Estimated by a model fitted to DFT

ZnGaInO<sub>4</sub> in P2/m, monoclinic, pair made of a lithium-for-indium substitution and a rhenium-for-indium substitution (Li<sub>In</sub>–Re<sub>In</sub>), modeled as an ordered alloy by surrogate HSE06 => association energy for Li<sub>In</sub>′′ + Re<sub>In</sub><sup>••••</sup> → (Li<sub>In</sub>-Re<sub>In</sub>)<sup>••</sup> (positive means attraction) 2.79 eV
HfZrO4 in Pc, Ge on Hf's site next to Sc on Hf's site, an ordered alloy by ML-predicted HSE06 => association energy for Ge<sub>Hf</sub><sup>•</sup> + Sc<sub>Hf</sub><sup>×</sup> → (Ge<sub>Hf</sub>-Sc<sub>Hf</sub>)<sup>•</sup> (positive means attraction) 0.28 eV
monoclinic Ga<sub>2</sub>O<sub>3</sub>, pair made of a silver-for-gallium substitution and carbon at an interstitial site (Ag<sub>Ga</sub>–C<sub>i</sub>) by surrogate HSE06 => association energy for Ag<sub>Ga</sub><sup>•</sup> + C<sub>i</sub><sup>••</sup> → (Ag<sub>Ga</sub>-C<sub>i</sub>)<sup>•••</sup> (positive means attraction) 0.6 eV
hexagonal GeO<sub>2</sub>, pair made of a silver-for-germanium substitution and an aluminum-for-germanium substitution (Ag<sub>Ge</sub>–Al<sub>Ge</sub>) by ML-HSE06 => association energy for Ag<sub>Ge</sub><sup>×</sup> + Al<sub>Ge</sub>′ → (Ag<sub>Ge</sub>-Al<sub>Ge</sub>)′ (positive means attraction) 0.9 eV